compound; space group; functional; result
fcc Ag(111) on top of trigonal La2O2S(0001); -; ML-r2SCAN+rVV10; interfacial dipole energy 1.33 eV
tetragonal intermetallic Pd5Cu4In; P4/mmm; ML-r²SCAN; Poisson ratio (ν) 0.366
KScF4; Cmcm; ML-r2SCAN shifted to the HSE06 gap; real part of the complex refractive index at 589 nm 1.41
tetragonal intermetallic Mn2ScRh4Ta3; P-4m2; ML-r²SCAN; interband contribution to ε2 at 1.5 eV 27.1